Calculated results with some random noise added

Compound  Symmetry  System  Functional  Remark  Result
alpha-quartz SiO2  P3221  complex of the Sn-on-Si substitution and an interstitial Li atom at nearest-neighbour separation  approximate HSE06  -  binding energy of the +1 complex 0.17 eV
wurtzite GaN  -  interstitial N immediately neighbouring the N_i defect  approximate HSE06  -  transition level above valence band (+2/+1) 1.38 eV
monoclinic HfO2  P21/c  W on Hf's site  approximate HSE06  -  +1/0 level relative to the VBM 3.72 eV
SiC  -  diffusing Cr interstitials with charge +1, 3C, unpaired electrons: 5  approximate r2SCAN  -  migration barrier (in all three dimensions) 3.07 eV
α-Al2O3  -  C atom occupying an Al site paired with a Mg atom occupying an Al site  approximate HSE06  C_Al–Mg_Al(-4) has rearranged away from the named sites; the host may rearrange around C_Al–Mg_Al(-4); C_Al–Mg_Al(-4) may not be converged; C_Al–Mg_Al(-5) has rearranged away from the named sites; the host may rearrange around C_Al–Mg_Al(-5); some electrons of C_Al–Mg_Al(-5) may be the host's own; C_Al–Mg_Al(-5) may not be converged  ε(-4/-5) above the valence band maximum 7.58 eV
diamond cubic Si  Fd-3m  Au_Si-Na_i pair  approximate HSE06  -  charge-neutral pair binding energy 1.61 eV
monoclinic ZrO2  P21/c  first-neighbour pair formed by Al at a site normally held by Zr and the Cl_O substitutional defect  approximate HSE06  -  binding energy of the neutral pair 6.23 eV
ZB GaAs  -  one Cu atom in place of a host Ga atom and the Be-on-Ga substitution side by side  approximate HSE06  -  binding energy (positive if they attract) (Be_Ga(-1) + Cu_Ga(-1) → Be_Ga–Cu_Ga(-2)) -0.34 eV
β-Si3N4  -  C on Si's site next to P on Si's site  approximate HSE06  -  stabilization energy of the pair in C_Si(0) + P_Si(+1) → C_Si–P_Si(+1) 0.88 eV
β-Ga2O3  -  Ca on Ga's site next to Fe on Ga's site  approximate HSE06  -  position of the +1/0 level above the VBM 0.61 eV
diamond (C)  -  As at a site normally held by C paired with Si substituting for C at nearest-neighbour distance  approximate HSE06  -  thermodynamic +1/-1 level above the valence band 5.01 eV
InGaZnO4  P2/m  nearest-neighbor pair of a missing indium atom and nitrogen substituting for oxygen, an ordered alloy  approximate HSE06  the host may rearrange around v_In(0)  fixed-charge binding energy for N_O(+1) + v_In(0) → N_O–v_In(+1) 4.56 eV